Estimates for ideal, clean interfaces

{"formula": "film of TbTe (100) on PaAs2 (001)", "xc": "surrogate r²SCAN+rVV10", "work of separation [J/m²]": 0.95}
{"formula": "Cmcm ScGe2(010) on Fm-3m YB12(100)", "xc": "surrogate r²SCAN+rVV10", "work of separation [J/m²]": 3.24}
{"formula": "film of Nb21S8 (100) on TmIn3 (111)", "xc": "surrogate r²SCAN+rVV10", "work of separation [J/m²]": 2.24}
{"formula": "film of TiW (100) [bcc (100)] on TaN (10-10) [P-6m2]", "xc": "surrogate r²SCAN+rVV10", "work of separation [J/m²]": 3.57}
{"formula": "film of BeSiN2 (100) on AlNbO4 (20-1)", "xc": "surrogate r²SCAN+rVV10", "work of separation [J/m²]": 1.06}
{"formula": "Al (001) on a Pd-ended delafossite-type PdCoO2 (0001) substrate", "xc": "surrogate r²SCAN+rVV10", "remark": "this method has passed no lab check, and failed one on pairs that react", "work of separation [J/m²]": 5.42}
{"formula": "Pm-3m NbO(110) on P-62m SrP(10-10)", "xc": "surrogate r²SCAN+rVV10", "remark": "this method failed a lab check: work of separation", "work of separation [J/m²]": 1.6}
{"formula": "film of Nb2C (100) on MgSiN2 (120)", "xc": "surrogate r²SCAN+rVV10", "remark": "this method failed a lab check: work of separation", "work of separation [J/m²]": 3.66}
{"formula": "film of MnO2 (100) on SrCaSi (100)", "xc": "surrogate r²SCAN+rVV10", "work of separation [J/m²]": 2.15}
{"formula": "film of MgBe2N2 (0001) on SrCO3 (001)", "xc": "surrogate r²SCAN+rVV10", "work of separation [J/m²]": 0.55}
{"formula": "Pm-3m ErMg(111) on P4/mmm MnIr(101)", "xc": "surrogate r²SCAN+rVV10", "work of separation [J/m²]": 3.28}
{"formula": "film of ZrH2 (101) on SrMg (110)", "xc": "surrogate r²SCAN+rVV10", "work of separation [J/m²]": 1.4}
{"formula": "Nb (110) on a MnP-type PtSi (111) substrate", "xc": "surrogate r²SCAN+rVV10", "remark": "this method has passed no lab check, and failed one on pairs that react", "work of separation [J/m²]": 3.85}
{"formula": "Fm-3m Cu(111) on P63/mmc SrIn2P2(0001)", "xc": "surrogate r²SCAN+rVV10", "remark": "this method failed a lab check: work of separation", "work of separation [J/m²]": 2.3}
{"formula": "film of Ir (100) on LaSeF (10-10)", "xc": "surrogate r²SCAN+rVV10", "remark": "this method failed a lab check: work of separation", "work of separation [J/m²]": 0.75}
{"formula": "film of LaZn (111) on Ti (0001)", "xc": "surrogate r²SCAN+rVV10", "work of separation [J/m²]": 2.74}
{"formula": "F-43m NiMnSb(100) on Pbam PbZrO3(001)", "xc": "surrogate r²SCAN+rVV10", "remark": "this method failed a lab check: work of separation", "work of separation [J/m²]": 1.69}
{"formula": "film of TiGa3 (112) on TaB2 (10-11)", "xc": "surrogate r²SCAN+rVV10", "work of separation [J/m²]": 2.45}
{"formula": "film of SiTe2 (10-10) on SiO2 (100) [P41212]", "xc": "surrogate r²SCAN+rVV10", "remark": "this method failed a lab check: work of separation", "work of separation [J/m²]": 1.86}
{"formula": "film of Ta3N5 (001) on ZnAs (001)", "xc": "surrogate r²SCAN+rVV10", "work of separation [J/m²]": 1.33}
{"formula": "film of Ru (10-10) on MoB (001)", "xc": "surrogate r²SCAN+rVV10", "work of separation [J/m²]": 5.32}
{"formula": "Fm-3m Ca(111) on Fm-3m Ag(100)", "xc": "surrogate r²SCAN+rVV10", "work of separation [J/m²]": 1.75}
{"formula": "film of CdGeAs2 (101) on MgF2 (110)", "xc": "surrogate r²SCAN+rVV10", "work of separation [J/m²]": 0.39}
{"formula": "film of ScSi (001) on FePt (100)", "xc": "surrogate r²SCAN+rVV10", "work of separation [J/m²]": 3.96}
{"formula": "film of PrMg2 (111) on NdHg (111)", "xc": "surrogate r²SCAN+rVV10", "work of separation [J/m²]": 1.9}
{"formula": "P63/mmc PdTe(10-10) on I-42d CuInS2(101)", "xc": "surrogate r²SCAN+rVV10", "remark": "this method failed a lab check: work of separation", "work of separation [J/m²]": 0.46}
{"formula": "film of Y2BiO2 (101) on MoGe2 (001)", "xc": "surrogate r²SCAN+rVV10", "work of separation [J/m²]": 1.55}
{"formula": "film of Pd3B (010) on V6Si5 (010)", "xc": "surrogate r²SCAN+rVV10", "work of separation [J/m²]": 3.7}
{"formula": "film of CuAl2 (211) on RuAl (100)", "xc": "surrogate r²SCAN+rVV10", "work of separation [J/m²]": 5.59}
{"formula": "film of PrPt2 (110) on NdPt2 (110)", "xc": "surrogate r²SCAN+rVV10", "work of separation [J/m²]": 3.74}
{"formula": "Cu3Au (111) on a molybdite-type MoO3 (100) substrate", "xc": "surrogate r²SCAN+rVV10", "remark": "this method failed a lab check: a work of adhesion's change between two substrates", "work of separation [J/m²]": 0.83}
{"formula": "film of cubic ZnS (110) on B6O (0001)", "xc": "surrogate r²SCAN+rVV10", "work of separation [J/m²]": 1.67}